Cr2Ni6Pt in C2/m by ML-r2SCAN meta-GGA → predicted energy gap 0.00 eV
GdSiTaO6 in P-43m by ML-r2SCAN meta-GGA → predicted energy gap 4.09 eV
Ca7Al4CdRh4O24 in C2/m by ML-r2SCAN meta-GGA → predicted energy gap 0.00 eV
NiMn2S3 in P2_1/m by ML-r2SCAN+rVV10 → predicted energy gap 0.00 eV